{"compound": "S12H26Cl4N2O2Pt", "space_group": "P1", "method": "ML-r2SCAN+rVV10", "bulk modulus [GPa]": 13.3}